Approximate values: calculated results with some random noise added.

The value we adopt for the approximate HSE06 pairing energy (energy cost of separating the pair) for neutral defects of La on Hf's site next to Mg on Hf's site in HfZrO4 (Pc, an ordered alloy) (remark: the host may rearrange around Mg_Hf(0)) is about 0.6 eV.
If approximate r2SCAN is used for the P–N complex (PSi–NO) in hafnon (hafnium silicate), the resulting E(d = 4.34 Å) − E(nearest pair) for q = 0 (lowest found) is 0.80 eV.
The value we adopt for the approximate r2SCAN (VASP, relaxed) change in electron Schottky barrier height of In for Si in plane 2 (site 1, with 4 Si as neighbours) at a contact of amorphous Ti0.33Si0.67 on Si, sample 4 is about 0.27 eV.
For the W–Lu complex (WHf–LuHf) in monoclinic hafnium oxide (P21/c), approximate PBE0 gives the (-2/-1) thermodynamic transition level above the valence band edge as about 5.9 eV.
System: the vacancy–N complex (VZn–NO) in monoclinic IGZO (P2/m, modeled as an ordered alloy) (remark: the host may rearrange around N_O–v_Zn(+5); N_O–v_Zn(+5) may not be converged; N_O–v_Zn(+3) can rearrange into a lower defect; the host may rearrange around N_O–v_Zn(+3); N_O–v_Zn can rearrange into a lower defect); functional: approximate r2SCAN; (+3/+5) thermodynamic transition level above the valence band edge: about -0.14 eV.
Approximate LDA (Quantum ESPRESSO, on a learned potential's structure) | the Ru (10-14) GB + O interstitial (site #1) | segregation energy normalized by the number of defects | about -2.7 eV
Approximate r2SCAN+rVV10 with HSE06 band edges puts the valence band offset ΔE_v (positive if lower in HfNBr) for hafnium nitride bromide/tin monosulfide bilayer (remark: this method failed a lab check: barrier for holes) at about 2.53 eV.
According to approximate HSE06, the (-2/-1) thermodynamic transition level below the conduction band edge for the Mg–Ge complex (MgSi–GeSi) in low quartz (silica) equals 4.37 eV.
The approximate r2SCAN binding energy between a solute atom and a vacancy (positive if favourable) for Mg migration by the vacancy mechanism in W (Im-3m, bcc, on W's site, paired with a vacancy of W) is about 0.24 eV.
The short answer is that the approximate r2SCAN+rVV10 ideal work of separation for Pnma YScO3(100) on C2/c Y2MoO6(010) is 1.4 J m⁻².
Modelling B on Ge's site next to a vacancy of Si in zinc-blende SiGe (F-43m, an ordered alloy) with approximate HSE06, one finds that the pairing energy (energy cost of separating the pair) for neutral defects is 0.12 eV.
The approximate HSE06 value of the pairing energy (energy cost of separating the pair) for W(Hf)′ + Y(Zr)′ -> (W(Hf)–Y(Zr))′′ for the Y–W complex (YZr–WHf) in monoclinic ordered Hf0.5Zr0.5O2 (Pc, modeled as an ordered alloy) is -0.3 eV.
In the case of the Y–Al complex (YHf–AlZr) in monoclinic ordered Hf0.5Zr0.5O2 (Pc, modeled as an ordered alloy) (remark: the host may rearrange around Al_Zr–Y_Hf(+1)), the (0/+1) thermodynamic transition level above the valence band edge from approximate r2SCAN is 0.1 eV.
